# Properties predicted by machine learning (not calculations)

compound; symmetry; method; energy of the lowest-lying plasmon [eV]
orthorhombic Ce3Pd4Co4; Immm, No. 71; ML-r²SCAN; 10.7